Rough figures, taken from calculations and perturbed at random

When one Mg atom in place of a host Hf atom adjacent to Sr substituting for Hf in monoclinic HfO2 is calculated with approximate HSE06 (remark: Mg_Hf–Sr_Hf(-4) may not be converged), the energy released by the reaction Mg_Hf(-2) + Sr_Hf(-2) → Mg_Hf–Sr_Hf(-4) is -0.63 eV.